{"compound": "FeSi₇H₆", "space_group": "P-43m, #215", "system": "Ag_{Fe} center", "method": "an ML model of the study of a defect (r²SCAN, against HSE06's band edges)", "remark": "further charges may be stable", "E_form (mid-gap Fermi level, growth conditions favoring the defect) [eV]": 1.4}
{"compound": "Na2(OH)I", "space_group": "Pnma", "system": "H vacancy, in the growth that favours it most", "method": "ML-r²SCAN with HSE06 band edges", "remark": "further charges may be stable", "defect formation energy at mid-gap [eV]": 1.4}
{"compound": "BaSrCu4Te4", "space_group": "P21/m", "system": "Ba vacancy, in the growth that favours it most", "method": "ML-r²SCAN with HSE06 band edges", "remark": "further charges may be stable", "defect formation energy at mid-gap [eV]": -0.3}
{"compound": "Ga₃AsTeSe₂", "space_group": "Cm, #8", "system": "C_{Se} center, defect formation energy minimized over growth conditions", "method": "ML-r²SCAN with HSE06 band edges", "remark": "further charges may be stable", "defect formation energy at mid-gap [eV]": 2.7}
{"compound": "GaBa₂O₃", "space_group": "P-1, #2", "system": "Vac_{O} center, defect formation energy minimized over growth conditions", "method": "ML-r²SCAN with HSE06 band edges", "remark": "further charges may be stable", "defect formation energy at mid-gap [eV]": 0.7}
{"compound": "V₂Mg₂O₇", "space_group": "C2/c, #15", "system": "Pd_{V} center, defect formation energy minimized over growth conditions", "method": "ML-r²SCAN with HSE06 band edges", "remark": "further charges may be stable", "defect formation energy at mid-gap [eV]": 3.6}
{"compound": "ordered Ga₀.₅Al₀.₅P", "space_group": "R3m, #160", "system": "Mg_{Ga} center, defect formation energy minimized over growth conditions", "method": "ML-r²SCAN with HSE06 band edges", "remark": "further charges may be stable", "defect formation energy at mid-gap [eV]": 0.6}
{"compound": "Ag₃PS₄", "space_group": "Pmn2₁, #31", "system": "Br_{S} center, defect formation energy minimized over growth conditions", "method": "ML-r²SCAN with HSE06 band edges", "remark": "further charges may be stable", "defect formation energy at mid-gap [eV]": 1.3}
{"compound": "BiSnSbO6", "space_group": "P-31c", "system": "Nd on Bi's site, in the growth that favours it most", "method": "ML-r²SCAN with HSE06 band edges", "remark": "further charges may be stable", "defect formation energy at mid-gap [eV]": 0.1}
{"compound": "Al₂SrS₄", "space_group": "I422, #97", "system": "Agᵢ center", "method": "an ML model of the study of a defect (r²SCAN+rVV10, against HSE06's band edges)", "remark": "further charges may be stable", "E_form (mid-gap Fermi level, growth conditions favoring the defect) [eV]": 1.3}
{"compound": "SnLiPS", "space_group": "Pca2₁, #29", "system": "Vac_{P} center, defect formation energy minimized over growth conditions", "method": "ML-r²SCAN+rVV10 with HSE06 band edges", "remark": "further charges may be stable", "defect formation energy at mid-gap [eV]": 1.7}
{"compound": "Cd₂HgSe₂S", "space_group": "Cmc2₁, #36", "system": "Cu_{Cd} center, defect formation energy minimized over growth conditions", "method": "ML-r²SCAN+rVV10 with HSE06 band edges", "remark": "further charges may be stable", "defect formation energy at mid-gap [eV]": 0.5}
{"compound": "GaInO₃", "space_group": "R-3, #148", "system": "Zn_{Ga} center, defect formation energy minimized over growth conditions", "method": "ML-r²SCAN with HSE06 band edges", "remark": "further charges may be stable", "defect formation energy at mid-gap [eV]": 1.7}
{"compound": "W₃Te₂Se₄", "space_group": "P-6m2, #187", "system": "O_{Te} center, defect formation energy minimized over growth conditions", "method": "ML-r²SCAN+rVV10 with HSE06 band edges", "remark": "further charges may be stable", "defect formation energy at mid-gap [eV]": 0.4}
{"compound": "GdNbO4", "space_group": "C2/c", "system": "interstitial C, in the growth that favours it most", "method": "ML-r²SCAN with HSE06 band edges", "remark": "further charges may be stable", "defect formation energy at mid-gap [eV]": 3.5}
{"compound": "SnMgSb₂", "space_group": "I-42d, #122", "system": "Mn_{Sn} center", "method": "an ML model of the study of a defect (r²SCAN+rVV10, against HSE06's band edges)", "remark": "further charges may be stable", "E_form (mid-gap Fermi level, growth conditions favoring the defect) [eV]": 1.1}
{"compound": "Cd₂AsCl₂", "space_group": "P2₁/c, #14", "system": "S_{Cl} center, defect formation energy minimized over growth conditions", "method": "ML-r²SCAN+rVV10 with HSE06 band edges", "remark": "further charges may be stable", "defect formation energy at mid-gap [eV]": 0.0}
{"compound": "CaSrGe", "space_group": "Pnma, #62", "system": "Liᵢ center", "method": "an ML model of the study of a defect (r²SCAN+rVV10, against HSE06's band edges)", "remark": "further charges may be stable", "E_form (mid-gap Fermi level, growth conditions favoring the defect) [eV]": 0.7}
{"compound": "MgHgCd2Se4", "space_group": "I-42m", "system": "Ho on Hg's site, in the growth that favours it most", "method": "ML-r²SCAN+rVV10 with HSE06 band edges", "remark": "further charges may be stable", "defect formation energy at mid-gap [eV]": 0.7}
{"compound": "Cu2ZnGeTe3S", "space_group": "Cm", "system": "interstitial H", "method": "an ML model of the study of a defect (r²SCAN+rVV10, against HSE06's band edges)", "remark": "further charges may be stable", "E_form (mid-gap Fermi level, growth conditions favoring the defect) [eV]": 1.7}
{"compound": "CuYS₂", "space_group": "Pnma, #62", "system": "Mg_{Cu} center, defect formation energy minimized over growth conditions", "method": "ML-r²SCAN with HSE06 band edges", "remark": "further charges may be stable", "defect formation energy at mid-gap [eV]": 1.1}
{"compound": "In₅TlSe₈", "space_group": "P-42m, #111", "system": "Tb_{Tl} center, defect formation energy minimized over growth conditions", "method": "ML-r²SCAN+rVV10 with HSE06 band edges", "remark": "further charges may be stable", "defect formation energy at mid-gap [eV]": 0.9}
{"compound": "Cr₅RbS₈", "space_group": "C2/m, #12", "system": "Rb_{Cr} center, defect formation energy minimized over growth conditions", "method": "ML-r²SCAN with HSE06 band edges", "remark": "further charges may be stable", "defect formation energy at mid-gap [eV]": 4.1}
{"compound": "InAl3P4", "space_group": "P-43m", "system": "Se on P's site, in the growth that favours it most", "method": "ML-r²SCAN with HSE06 band edges", "remark": "further charges may be stable", "defect formation energy at mid-gap [eV]": 0.2}
{"compound": "Ba2CrO5", "space_group": "C2/m", "system": "Bi on Cr's site", "method": "an ML model of the study of a defect (r²SCAN, against HSE06's band edges, with one trapped carrier's self-interaction removed)", "remark": "further charges may be stable", "E_form (mid-gap Fermi level, growth conditions favoring the defect) [eV]": 2.5}
{"compound": "Cd4ZnTe5", "space_group": "R3m", "system": "N on Te's site", "method": "an ML model of the study of a defect (r²SCAN+rVV10, against HSE06's band edges, with one trapped carrier's self-interaction removed)", "remark": "further charges may be stable", "E_form (mid-gap Fermi level, growth conditions favoring the defect) [eV]": 2.4}
{"compound": "ZnInAlO4", "space_group": "Cmcm", "system": "Mn on Zn's site, in the growth that favours it most", "method": "ML-r²SCAN with HSE06 band edges", "remark": "further charges may be stable", "defect formation energy at mid-gap [eV]": -0.1}
{"compound": "Na6AlSnSb6", "space_group": "R-3", "system": "C on Sb's site, in the growth that favours it most", "method": "ML-r²SCAN+rVV10 with HSE06 band edges", "remark": "further charges may be stable", "defect formation energy at mid-gap [eV]": 3.6}
{"compound": "MgGeO₃", "space_group": "C2/c, #15", "system": "Hf_{Mg} center, defect formation energy minimized over growth conditions", "method": "ML-r²SCAN with HSE06 band edges", "remark": "further charges may be stable", "defect formation energy at mid-gap [eV]": 0.1}
{"compound": "Ca3SiO", "space_group": "Pnma", "system": "La on Ca's site, in the growth that favours it most", "method": "ML-r²SCAN with HSE06 band edges", "remark": "further charges may be stable", "defect formation energy at mid-gap [eV]": 0.3}
{"compound": "ordered In₀.₂₅Al₀.₇₅Sb", "space_group": "P-43m, #215", "system": "Ag_{Al} center", "method": "an ML model of the study of a defect (r²SCAN, against HSE06's band edges, with one trapped carrier's self-interaction removed)", "remark": "further charges may be stable", "E_form (mid-gap Fermi level, growth conditions favoring the defect) [eV]": 1.0}
{"compound": "Ti₂Hf₂Na₂O₉", "space_group": "P-3c1, #165", "system": "Vac_{O} center, defect formation energy minimized over growth conditions", "method": "ML-r²SCAN with HSE06 band edges", "remark": "further charges may be stable", "defect formation energy at mid-gap [eV]": -0.8}